crystal & symmetry & method & root mean square (RMS) electron velocity on the Fermi surface [×10⁵ m/s] \\
\hline
BaAg$_2$GaSn & I4mm & ML-r²SCAN & 6.8 \\
Ca2IrRh & R3m & ML-r2SCAN+rVV10 & 4.6 \\
Sc$_2$Ir$_5$AuSi$_2$ & P4/mbm & ML-r²SCAN & 4.5 \\
La$_3$Co$_3$Au & P2$_1$/m & ML-r²SCAN & 2.2 \\
Zr$_2$AsSi & Pmmn & ML-r²SCAN & 5.4 \\
Tb$_2$TmMnGa$_7$Fe$_2$ & F$\bar{4}$3m & ML-r²SCAN & 3.0 \\
Pd$_5$Ag$_2$Sn & I4/mmm & ML-r²SCAN & 5.3 \\
Mn2S & P4/nmm & ML-r²SCAN & 3.3 \\
La$_2$Ir$_5$Ge$_4$ & Fmmm & ML-r²SCAN & 4.8 \\
Sr3Zr2In5Pb & P-6m2 & ML-r²SCAN & 3.5 \\
Ag$_8$As$_3$SeS$_4$ & R$\bar{3}$m & ML-r²SCAN & 4.4 \\
Au$_3$TiTe$_4$ & P$\bar{4}$3m & ML-r2SCAN+rVV10 & 3.0 \\